Surrogate-model predictions for real and hypothetical materials.

We ran ML-r2SCAN on La3MnInS7 (space group P63) and found that its F$_{vib}$(200 K) is 9.1 meV per atom.
We ran ML-r2SCAN on Au$_3$La$_4$Ni (space group Pmm2, #25) and found that its A$_U$ is 1.36.